Machine-learning estimates, not calculations

Task: estimate the ML-estimated HSE result for vacancy-mediated O diffusion on the As sublattice in zinc-blende GaAs (F-43m) (q=0).
Answer: migration barrier 2.71 eV

Q: What does surrogate HSE give for a Sc_Hf-Nb_Hf pair in ferroelectric orthorhombic HfO2?
A: The E_b for n-type limit, E_F = E_c (isolated defects minus complex) is -0.5 eV.

Q: What does estimated HSE give for a Cl_i-Zr_W pair in tungstenite (WS2) (P63/mmc)?
A: The E_b for p-type limit, E_F = E_v (isolated defects minus complex) is 1.11 eV.

Q: What does estimated HSE give for interstitial Ba diffusion in zircon-type ZrSiO4 (I41/amd) (q=+2)?
A: The migration barrier is 0.42 eV.

Q: What does estimated HSE give for a Co_i-P_S pair in 2H-MoS2?
A: The E_b for E_F = E_v + E_g/2 (isolated defects minus complex) is 0.64 eV.

Task: estimate the surrogate HSE result for an O_i-Mg_Si pair in α-quartz SiO2.
Answer: E_b for p-type limit, E_F = E_v (isolated defects minus complex) 2.57 eV

Task: estimate the estimated r²SCAN result for H migration by the interstitial mechanism in InGaAs2 (P-4m2) (ordered zinc-blende, charge -1).
Answer: migration barrier 0.73 eV

Task: estimate the ML-HSE result for a Mn_i-C_O pair in monoclinic ZrO2 (P21/c) (remark: shallow levels aren't counted).
Answer: (+/0) defect level above the top of the valence band 3.1 eV